Surrogate-model predictions

At the ML-predicted r²SCAN+rVV10 level, CuInSe2(110) [I-42d] grown on CsPbBr3(110) [Pm-3m] shows a work of separation of 0.34 J/m².
According to ML-predicted r²SCAN+rVV10, Ga(010) in contact with δ-MoN-structured MoN(0001) (remark: this method has passed no lab check, and failed one on pairs that react) has a work of separation of 2.15 J/m².
According to ML-predicted r²SCAN+rVV10, BaMoO3(100) [Pm-3m] grown on K2Te(110) [Fm-3m] (remark: this method failed a lab check: work of separation) has a work of separation of 0.75 J/m².
According to ML-predicted r²SCAN+rVV10, Os(0001) in contact with Sn-terminated orthorhombic perovskite-structured SrSnO3(010) (remark: this method failed a lab check: a work of adhesion's change between two substrates) has a work of separation of 2.35 J/m².
At the ML-predicted r²SCAN+rVV10 level, Sr(111) in contact with thortveitite-structured Sc2Si2O7(110) (remark: this method failed a lab check: a work of adhesion's change between two substrates) shows a work of separation of 0.78 J/m².
According to ML-predicted r²SCAN+rVV10, LaH2(111) [Fm-3m] grown on SrMg2Bi2(0001) [P-3m1] (remark: this method failed a lab check: work of separation) has a work of separation of 1 J/m².
According to ML-predicted r²SCAN+rVV10, Ni(001) in contact with ZrO2(111) (baddeleyite type) (remark: this method failed a lab check: a work of adhesion's change between two substrates) has a work of separation of 1.57 J/m².
According to ML-predicted r²SCAN+rVV10, Ba3SnO(100) [Pm-3m] grown on NiO(100) [Fm-3m] (remark: this method failed a lab check: work of separation) has a work of separation of 0.83 J/m².
According to ML-predicted r²SCAN+rVV10, NbTe4(111) [P4/mcc] grown on BaCl2(001) [Pnma] (remark: this method failed a lab check: work of separation) has a work of separation of 0.3 J/m².
According to ML-predicted r²SCAN+rVV10, Ca(001) in contact with Al2O3(01−12) (corundum type) (remark: this method failed a lab check: a work of adhesion's change between two substrates) has a work of separation of 1.21 J/m².
At the ML-predicted r²SCAN+rVV10 level, MoB2(01-12) [R-3m] grown on WSi2(110) [I4/mmm] shows a work of separation of 3.6 J/m².
At the ML-predicted r²SCAN+rVV10 level, Ta3B2(100) [P4/mbm] grown on Ca3SnO(110) [Pm-3m] (remark: this method failed a lab check: work of separation) shows a work of separation of 1.85 J/m².
According to ML-predicted r²SCAN+rVV10, Im-3m W(111) on P63/mmc MnAs(10-11) has a work of separation of 3.46 J/m².
According to ML-predicted r²SCAN+rVV10, YSi2(001) [I4_1/amd] grown on LiPd(0001) [P-6m2] has a work of separation of 3 J/m².
At the ML-predicted r²SCAN+rVV10 level, P-4m2 InGaP2(100) [zincblende (110)] on Fm-3m MgO(100) shows a work of separation of 0.42 J/m².
According to ML-predicted r²SCAN+rVV10, TiRe(100) [Pm-3m] grown on SrTe(100) [Fm-3m] (remark: this method failed a lab check: work of separation) has a work of separation of 1.4 J/m².
At the ML-predicted r²SCAN+rVV10 level, Pt2B(0001) [P6_3/mmc] grown on CdSe(100) [F-43m] (remark: this method failed a lab check: work of separation) shows a work of separation of 1.85 J/m².
According to ML-predicted r²SCAN+rVV10, V(100) [Im-3m] grown on UO2F2(0001) [R-3m] (remark: this method failed a lab check: work of separation) has a work of separation of 1.9 J/m².
At the ML-predicted r²SCAN+rVV10 level, NbRu(110) [P4/mmm] grown on TiO2(110) [P4_2/mnm] (remark: this method failed a lab check: work of separation) shows a work of separation of 2.67 J/m².
According to ML-predicted r²SCAN+rVV10, HfSiO4(100) [I4_1/amd] grown on AlSb(110) [F-43m] has a work of separation of 1.2 J/m².
At the ML-predicted r²SCAN+rVV10 level, Zr3Te(110) [I-4] grown on Ag5SbS4(010) [Cmc2_1] (remark: this method failed a lab check: work of separation) shows a work of separation of 3.77 J/m².
According to ML-predicted r²SCAN+rVV10, Fm-3m YSe(100) on Pm-3m Ni3Si(110) has a work of separation of 2.48 J/m².
According to ML-predicted r²SCAN+rVV10, ThCl4(100) [I4_1/amd] grown on MgI2(0001) [P-3m1] has a work of separation of 0.17 J/m².
According to ML-predicted r²SCAN+rVV10, CaMoO4(001) [I4_1/a] grown on Li3N(10-10) [P6/mmm] has a work of separation of 0.79 J/m².
At the ML-predicted r²SCAN+rVV10 level, Al(110) [Fm-3m] grown on LaYO3(100) [Pnma] (remark: this method failed a lab check: work of separation) shows a work of separation of 1.38 J/m².
At the ML-predicted r²SCAN+rVV10 level, Al(001) in contact with Pb-terminated tetragonal perovskite-structured PbTiO3(100) (remark: this method failed a lab check: a work of adhesion's change between two substrates) shows a work of separation of 0.68 J/m².
According to ML-predicted r²SCAN+rVV10, Sr2NBr(10-14) [R-3m] grown on LiZnN(110) [F-43m] has a work of separation of 0.96 J/m².
At the ML-predicted r²SCAN+rVV10 level, Ca(001) in contact with Al-terminated 211 MAX-structured Ti2AlN(0001) (remark: this method has passed no lab check, and failed one on pairs that react) shows a work of separation of 1.57 J/m².
At the ML-predicted r²SCAN+rVV10 level, ZrSi2(001) [Cmcm] grown on Ag3Sn(001) [Pmmn] shows a work of separation of 1.75 J/m².
According to ML-predicted r²SCAN+rVV10, CoPt(001) [P4/mmm] grown on CaHCl(001) [P4/nmm] (remark: this method failed a lab check: work of separation) has a work of separation of 0.66 J/m².
According to ML-predicted r²SCAN+rVV10, P-3m1 CaCd2P2(10-11) on Pnma PbCl2(001) has a work of separation of 0.46 J/m².
At the ML-predicted r²SCAN+rVV10 level, TmMg(110) [Pm-3m] grown on Ti2O(01-11) [P-3m1] shows a work of separation of 2.45 J/m².